ML estimates for materials that may not exist (not simulated directly).

AsPdZn2 in Cmcm, #63 was studied in ML-r2SCAN, where its daylight through a 10 nm film equals 21 %.
Ir2Ni3Sr2Ti4Zn5 in Ibam, #72 was studied in ML-r2SCAN, where its daylight through a 10 nm film equals 22 %.
Al2KSr in Fm-3m, #225 was studied in ML-r2SCAN, where its daylight through a 10 nm film equals 30 %.
Au6MnTi in P4/mmm, #123 was studied in ML-r2SCAN, where its daylight through a 10 nm film equals 23 %.
Within ML-r2SCAN, Y2NiCu2 in Immm is found to have a daylight through a 10 nm film of 28 %.
Within ML-r2SCAN, Ag4In5Ru16Sn15 in P63/m, #176 is found to have a daylight through a 10 nm film of 27 %.
Cu9ScW2 in P4/mmm, #123 was studied in ML-r2SCAN, where its daylight through a 10 nm film equals 24 %.
AgCa5Pt2 in I4/mcm, #140 was studied in ML-r2SCAN, where its daylight through a 10 nm film equals 43 %.
AlGePt2 in P-1, #2 was studied in ML-r2SCAN, where its daylight through a 10 nm film equals 25 %.
LaPtAu4 in F-43m was studied in ML-r2SCAN, where its daylight through a 10 nm film equals 28 %.
Within ML-r2SCAN, Pt3Ti2Zn in P-3m1, #164 is found to have a daylight through a 10 nm film of 33 %.
Within ML-r2SCAN, Al2Bi3Zn3 in C2/m, #12 is found to have a daylight through a 10 nm film of 14 %.